Within ML-r²SCAN, AlPd3La4 [Pmm2] is found to have a Debye temperature (ΘD) of 164 K.

Within ML-r²SCAN, Mg7ScNi3Rh3 [P-6m2] is found to have a Debye temperature (ΘD) of 355 K.

Within ML-r2SCAN+rVV10, PtCuK2S4 [Fddd] is found to have a Debye temperature (ΘD) of 196 K.

Within ML-r²SCAN, Ta3ZrB2 [P6/mmm] is found to have a Debye temperature (ΘD) of 436 K.

ZnSn2Cl6 [P-421m] was studied in ML-r2SCAN+rVV10, where its Debye temperature (ΘD) equals 156 K.

Ca3PF3 [I-4] was studied in ML-r²SCAN, where its Debye temperature (ΘD) equals 433 K.

Fe3BiO4 [Pm-3n] was studied in ML-r²SCAN, where its Debye temperature (ΘD) equals 320 K.

Within ML-r²SCAN, NiCrV2 [P4/mmm] is found to have a Debye temperature (ΘD) of 469 K.

SnIn2Se [I-42d] was studied in ML-r²SCAN, where its Debye temperature (ΘD) equals 183 K.

Within ML-r²SCAN, Ba8OsRuN8 [Cc] is found to have a Debye temperature (ΘD) of 208 K.

Within ML-r²SCAN, Ni3Fe6NbGe3 [Immm] is found to have a Debye temperature (ΘD) of 398 K.

ZnPt3Mo2 [P4/mmm] was studied in ML-r²SCAN, where its Debye temperature (ΘD) equals 385 K.